Machine-learning estimates, not calculations

We ran estimated HSE06 on an extra Cu atom between lattice sites immediately neighbouring substitutional Li on the Si site in α-quartz SiO2 and found that its binding energy (positive if they attract) (Li_Si(-1) + Cu_i(+1) → Li_Si–Cu_i(0)) is 3.45 eV.
When the Ta_Si-V_Si pair carrying total charge +1 in Si (diamond-cubic) is calculated with ML-HSE06, the migration barrier is 2.12 eV.